Machine-learning estimates, not calculations

ML-predicted r2SCAN+rVV10 predicts that orthorhombic Y4C5 (110) deposited on orthorhombic Ni2Si (100) has an ideal work of separation (W_sep) of 3 J/m^2.